Surrogate-model predictions

When F-43m CdTe(100) on P42/mnm MnF2(110) is calculated with surrogate r2SCAN+rVV10, the work of separation is 0.48 J m⁻².
We ran surrogate r2SCAN+rVV10 on P21/m PbTi3O7(001)/I-42d CuPN2(110) and found that its work of separation is 1.44 J m⁻².
When Immm Nb3B4(001)/Fm-3m ThP(100) is calculated with surrogate r2SCAN+rVV10, the work of separation is 2.58 J m⁻².
We ran surrogate r2SCAN+rVV10 on Im-3m Nb(110)/Pm-3m TmIn3(111) and found that its work of separation is 2.92 J m⁻².
We ran surrogate r2SCAN+rVV10 on baddeleyite-type HfO2(−111) covered by CuAu(101) (remark: this method failed a lab check: a work of adhesion's change between two substrates) and found that its work of separation is 0.86 J m⁻².
When P63/mcm Ti5Si3(10-11)/Im-3m K(110) is calculated with surrogate r2SCAN+rVV10, the work of separation is 0.92 J m⁻².
We ran surrogate r2SCAN+rVV10 on Ima2 Ca2Al2O5(010)/F-43m TiNiSn(110) and found that its work of separation is 1.96 J m⁻².
When P63/mmc Ti(10-11) on P42/nmc HfO2(101) is calculated with surrogate r2SCAN+rVV10 (remark: this method failed a lab check: work of separation), the work of separation is 2.57 J m⁻².
When P63/mmc Cr2AlC(0001) on P6322 BaAl2O4(0001) is calculated with surrogate r2SCAN+rVV10 (remark: this method failed a lab check: work of separation), the work of separation is 1.91 J m⁻².
When Pm-3m Sr3BiN(100)/P42/nmc ZrO2(100) is calculated with surrogate r2SCAN+rVV10, the work of separation is 1.45 J m⁻².
When P63/mmc NiAs(10-10)/Pm-3m FeCo(110) is calculated with surrogate r2SCAN+rVV10, the work of separation is 2.8 J m⁻².
We ran surrogate r2SCAN+rVV10 on I4/mmm TiAl3(001)/Pnma TiB(001) and found that its work of separation is 3.89 J m⁻².
We ran surrogate r2SCAN+rVV10 on Fm-3m Pt(111)/F-43m NiMnSb(110) and found that its work of separation is 3.64 J m⁻².
We ran surrogate r2SCAN+rVV10 on Immm Rb2PtS2(013) on P-3m1 MgI2(0001) and found that its work of separation is 0.34 J m⁻².
When P42/nmc ZrO2(001)/C2/m ZnV2O6(001) is calculated with surrogate r2SCAN+rVV10, the work of separation is 1.31 J m⁻².
When P6/mmm TiB2(0001)/Pm-3n Nb3Pt(100) is calculated with surrogate r2SCAN+rVV10, the work of separation is 5.42 J m⁻².